# ML estimates for known or invented materials (not simulated directly)

Li2CuVSe2S2 (P2), (101) surface, from the bulk band edges by ML-HSE06 → valence band maximum below the vacuum level 5.93 eV